Estimates, from a fitted model

ML-estimated highest phonon frequency [wavenumbers]:
LiZn₄H₄C₃O₈, 2636
Cs₂Ti₀.₃Sn₀.₇Br₆, 248
Fe₃SbTe₂, 248
RbCoC2, 1724
huntite-type TbGa₃B₄O₁₂, 1343
HNaTiO₃, 2030
CsGaSi₂O₆, 1130
HoAs₃H₆O₆, 2235
ClN3, 1935
ZnTe₃.₆Ta₀.₄Au, 201
HoBrTe, 181
V₂SnPt₆, 215
La5Co2O12, 689
Lu₂Pt₃, 196
Tm₂S₀.₅₆Cr₀.₄₄O₆ [P1̄], 1127
Te₃Cr₃Cl₅Br₂, 339